Task: estimate the ML-r²SCAN result for Ca4Al6PoO12 [I-43m].
Answer: E$_f$ -3.2 eV per atom

Task: estimate the ML-r²SCAN result for Ra$_2$Bi$_2$O$_5$ [P2$_1$/m, monoclinic].
Answer: high-frequency dielectric constant ε$_∞$ (r2SCAN) 4.2

Task: estimate the ML-r2SCAN with HSE06 band edges result for $\mathrm{Al_{Si}}$ in Si$_3$P$_4$ [P-43m, cubic] (in the growth regime where the defect forms most readily) (remark: further charges may be stable).
Answer: formation energy with the Fermi level at midgap 0.8 eV

Task: estimate the ML-r²SCAN result for Ta$_3$In [Fm-3m, cubic].
Answer: E$_f$ 0.1 eV per atom

Q: What does an ML model of a dielectric-dependent hybrid with spin–orbit coupling give for PbHfO3/LaAl0.5Lu0.5O3 on SrZr0.5Ti0.5O3(001) (remark: this method failed a lab check)?
A: The CBO (second layer relative to the first layer) is 2.8 eV.

Task: estimate the ML-HSE06 result for C$_2$H$_2$BClBr$_3$N [P-1, triclinic].
Answer: predicted E$_{gap}$ 4.8 eV

Q: What does ML-r2SCAN with HSE06 band edges give for $\mathrm{I_{Se}}$ in Mg$_6$In$_3$Cu$_2$NiSe$_{12}$ [P2$_1$/c, monoclinic] (in the growth regime where the defect forms most readily) (remark: further charges may be stable)?
A: The formation energy with the Fermi level at midgap is 1.0 eV.

Q: What does ML-r²SCAN give for La$_3$Y$_2$GaSi$_3$Ir$_2$ [P2$_1$/m, monoclinic]?
A: The ρ(300 K) is 145 uOhm cm.